Values estimated by a neural network for materials that may not exist (not first-principles results).

Q: What does ML-DFT-r2SCAN give for the (31-1) surface of K2PrTeAs4 (space group C2)?
A: The E_surf is 0.29 J/m².

Task: estimate the ML-r²SCAN+rVV10 result for the (110) facet of (NH4)4P2O7 (space group No. 1).
Answer: E_surf 0.30 J/m²